Estimates, from a fitted model

For each compound: ML-estimated band-gap energy [eV]; ML-estimated bulk modulus [GPa]; ML-estimated thermal conductivity [W/(m K)]
Li2In6Ag6Hg4Se17 | 1.12 43 0.52
Ba3InP2.92As0.08 | 1.05 38 1.0
FeAgGe2O6 | 2.32 110 3.1
AlCoBO4 | 3.89 200 6.4
CsAgO2 | 1.89 27 2.3
K4Rb2Tl0.05Cu1.95O5 | 1.31 35 1.2
Tm4In2SiS4O7 | 3.19 120 2.4
EuFeAgSe2S | 1.06 52 0.9
Ga0.88In0.12As0.079P0.921 | 2.17 80 14
GaP0.1Sb0.9 | 0.75 60 10
Ge0.49Sn0.51S2 | 3.06 19 2.6
Ba2H3Cl (P-3m1) | 3.02 31 2.3
AgCo0.15Nb0.85As2O8 | 2.50 61 1.9
CsGdHgTe3 | 1.83 21 0.53
Ba2Cd2S2V2O13 | 3.02 59 1.4
PtO3 | 1.46 100 16